orthorhombic Si2N2O (100)/cubic SrF2 (111) heterointerface, coincidence cell 2 by ML-r²SCAN+rVV10 with HSE06 band edges -> valence band offset of the film with respect to the substrate 2.1 eV
F-43m AlP(110) on P-3c1 Mg4Ta2O9(0001) by ML-r²SCAN+rVV10 with HSE06 band edges -> valence band offset of the film with respect to the substrate 1.5 eV
trigonal MgO2H2 (0001)/orthorhombic AlGaN2 (100) [wurtzite (11-20)] heterointerface by ML-r²SCAN+rVV10 with HSE06 band edges -> valence band offset of the film with respect to the substrate -2.2 eV
rhombohedral SrCN2 (01-12)/orthorhombic AlInN2 (010) [wurtzite (10-10)] heterointerface by ML-r²SCAN+rVV10 with HSE06 band edges -> valence band offset of the film with respect to the substrate -0.5 eV
R-3m CdCl2(0001) on R-3m RbLuO2(0001) by ML-r²SCAN+rVV10 with HSE06 band edges -> valence band offset of the film with respect to the substrate -4.3 eV
t-HfO2 (100)/zircon-type NbBO4 (100) heterointerface by ML-r²SCAN+rVV10 with HSE06 band edges -> valence band offset of the film with respect to the substrate 0.2 eV
tetragonal AuI (001)/hexagonal CdSe (0001)B heterointerface, coincidence cell 2 by ML-r²SCAN+rVV10 with HSE06 band edges -> valence band offset of the film with respect to the substrate 0.2 eV
cubic Ar (100)/tetragonal SnO2 (100) heterointerface by ML-r²SCAN+rVV10 with HSE06 band edges -> valence band offset of the film with respect to the substrate -1.9 eV
I41/a BaMoO4(001) on I-42d CuAlTe2(110), fit 2 by ML-r²SCAN+rVV10 with HSE06 band edges -> valence band offset of the film with respect to the substrate -4.0 eV
hexagonal NaO (10-10)/orthorhombic SrHfO3 (010) heterointerface by ML-r²SCAN+rVV10 with HSE06 band edges -> valence band offset of the film with respect to the substrate 0.7 eV
trigonal Mg4Ta2O9 (0001)/cubic CsHgF3 (110) heterointerface by ML-r²SCAN+rVV10 with HSE06 band edges -> valence band offset of the film with respect to the substrate 0.2 eV
cubic NaBr (110)/tetragonal Pb2ZrTiO6 (100) [perovskite (110)] heterointerface by ML-r²SCAN+rVV10 with HSE06 band edges -> valence band offset of the film with respect to the substrate -0.9 eV
hexagonal BeO (11-20)/rhombohedral MgAl2Se4 (0001) heterointerface by ML-r²SCAN+rVV10 with HSE06 band edges -> valence band offset of the film with respect to the substrate -3.2 eV
monoclinic Nb2O5 (100)/orthorhombic Rb2S3 (100) heterointerface by ML-r²SCAN+rVV10 with HSE06 band edges -> valence band offset of the film with respect to the substrate -3.0 eV
cubic AlP (110)/hexagonal CuScO2 (11-22) heterointerface, coincidence cell 3 by ML-r²SCAN+rVV10 with HSE06 band edges -> valence band offset of the film with respect to the substrate 0.6 eV
orthorhombic BaCu2S2 (100)/orthorhombic SrSi6N8 (100) heterointerface by ML-r²SCAN+rVV10 with HSE06 band edges -> valence band offset of the film with respect to the substrate 1.6 eV